Calculated results with some random noise added

BN (F-43m), nearest-neighbor pair of Si at a B site and a Mg atom occupying a B site by approximate HSE06 => reaction energy gain for Mg_B(0) + Si_B(+1) → Mg_B–Si_B(+1) 0.22 eV
zinc-blende CdTe (F-43m), nearest-neighbor pair of a Te vacancy and a Cd vacancy by approximate HSE06 => neutral binding energy 2.91 eV
m-HfO2, interstitial Cu with Sc at a site normally held by Hf as its nearest neighbour by approximate HSE06 => binding energy (positive if they attract) (Fermi level at the conduction band's bottom) -0.36 eV
4H-SiC, B occupying one Si site with the P-on-Si substitution as its nearest neighbour by approximate HSE06 => binding energy (positive if they attract) (Fermi level at mid-gap) 0.33 eV
diamond cubic Si, Ge at a site normally held by Si in the first coordination shell of substitutional Zn on the Si site by approximate HSE06 => binding energy (positive if they attract) (between neutral defects) 0.14 eV
Hf0.5Zr0.5O2 in hafnia's polar orthorhombic form, with Hf and Zr in alternate (001) planes, F_O-La_Zr pair by approximate HSE06 => energy lowering upon pairing, F_O(+1) + La_Zr(0) → F_O–La_Zr(+1) 0.31 eV
monoclinic ZrO2, Ti on Zr's site next to interstitial F by approximate HSE06 (remark: the host may rearrange around Ti_Zr–F_i(0); Ti_Zr–F_i can rearrange into a lower defect; the host may rearrange around F_i(0); F_i can rearrange into a lower defect) => binding energy with pair and constituents neutral -0.51 eV
ZrSiO4 (I41/amd), empty O lattice site as a nearest neighbour of Al substituting for Si by approximate HSE06 => binding energy associated with Al_Si(-1) + v_O(+1) → Al_Si–v_O(0) 0.4 eV
wurtzite GaN (P63mc), As replacing a N atom next to an O_N substitution by approximate HSE06 => pair binding energy for a Fermi level at the conduction band's bottom 0.04 eV
wurtzite ZnO, substitutional silver on the zinc sublattice paired with aluminum in place of one zinc atom by approximate HSE06 => stabilization energy of the pair in Ag_Zn(-1) + Al_Zn(+1) → Ag_Zn–Al_Zn(0) 0.37 eV
alpha-quartz SiO2 (P3221), substitutional Zr on the Si site and the N_O substitutional defect side by side by approximate HSE06 => fixed-charge binding energy (q = -1) -0.53 eV
α-Al2O3 (R-3c), Hf on Al's site next to N on O's site by approximate HSE06 => binding energy in the neutral charge state 5.38 eV
wurtzite AlN (P63mc), substitutional Li on the Al site paired with substitutional Y on the Al site at nearest-neighbour distance by approximate HSE06 (remark: the host may rearrange around Li_Al–Y_Al(+2)) => pair binding energy for a Fermi level at the valence band's top 1.13 eV
hafnon, HfSiO4, Y at a site normally held by Hf in the first coordination shell of a single B atom replacing Si by approximate HSE06 => neutral-state association energy 1.86 eV
cuprite Cu2O, Zn at a Cu site paired with a missing Cu atom by approximate HSE06 (remark: the host may rearrange around v_Cu(0)) => binding energy (positive if they attract) (between neutral defects) 2.85 eV
zinc-blende InP (F-43m), substitutional N on the P sublattice beside Mg substituting for In by approximate HSE06 => pair binding energy (Mg_In(-1) + N_P(0) → Mg_In–N_P(-1)) 0.07 eV
germanium, nitrogen on the germanium site next to sulfur in place of one germanium atom by approximate HSE06 => neutral binding energy 1.27 eV
rutile TiO2, complex of a vacant O site and a H_i interstitial by approximate HSE06 (remark: sensitive to the host's soft mode; the atom fills the vacancy) => binding energy (positive if they attract) (v_O(0) + H_i(0) → v_O–H_i(0)) 0.5 eV
β-Si3N4 (P63/m), V_N defect paired with Ti at a site normally held by Si at nearest-neighbour distance by approximate HSE06 => binding energy of the -1 complex 2.15 eV
zinc-blende SiGe (F-43m), first-neighbour pair formed by the P_Ge substitutional defect and the P_Ge substitutional defect, an ordered alloy by approximate HSE06 (remark: P_Ge–P_Ge can rearrange into a lower defect) => binding energy (positive if they attract) (P_Ge(+1) + P_Ge(+1) → P_Ge–P_Ge(+2)) 0 eV
CuAu-I ordered InGaAs2, 1NN complex of the Sn-on-In substitution with S substituting for As, an ordered alloy by approximate HSE06 => binding energy, neutral complex from neutral partners -0.77 eV
bixbyite In2O3 (Ia-3), Sn substituting for In paired with a single In vacancy at nearest-neighbour distance by approximate HSE06 (remark: the host may rearrange around Sn_In–v_In(+1)) => fixed-charge binding energy for Sn_In(+1) + v_In(0) → Sn_In–v_In(+1) 0.38 eV
beta-Ga2O3 (C2/m), Cl occupying one O site next to substitutional Zr on the Ga site by approximate HSE06 => binding energy with the Fermi level at the host's own trapped hole's level -0.75 eV
sinoite (Si2N2O), nearest-neighbour pair of an empty Si lattice site and O occupying one N site by approximate HSE06 (remark: O_N–v_Si can rearrange into a lower defect; v_Si can rearrange into a lower defect) => defect-pair binding energy for O_N(+1) + v_Si(-1) → O_N–v_Si(0) 3.12 eV
2H-MoS2 (P63/mmc), Re_Mo-V_S complex by approximate HSE06 (remark: the donor level of Re_Mo is probably too deep) => binding energy of the pair in charge state -1 0.63 eV
rutile SnO2, nearest-neighbor pair of a H atom at an interstitial site and a vacant O site by approximate HSE06 (remark: the atom fills the vacancy) => binding energy (positive if they attract) (v_O(0) + H_i(+1) → v_O–H_i(+1)) 0.23 eV
bixbyite Y2O3, nearest-neighbour pair of Ca occupying one Y site and a single Ca atom replacing Y by approximate HSE06 => energy gain upon Ca_Y(-1) + Ca_Y(-1) → Ca_Y–Ca_Y(-2) -0.53 eV
tetragonal SrTiO3 (I4/mcm), substitutional Mg on the Ti site and Na occupying one Sr site on neighbouring sites by approximate HSE06 (remark: sensitive to the host's soft mode; the perfect host can distort, which the reference lacks) => binding energy (Fermi level at mid-gap) -0.17 eV
InGaZnO4 (P2/m), V_O vacancy beside a V_Ga vacancy, an ordered alloy by approximate HSE06 (remark: the host may rearrange around v_Ga(0); v_Ga can rearrange into a lower defect) => neutral complex dissociation energy 3.71 eV
quartz-type GeO2, F on O's site next to interstitial H by approximate HSE06 => binding energy for F_O(-1) + H_i(+1) → F_O–H_i(0) 1.63 eV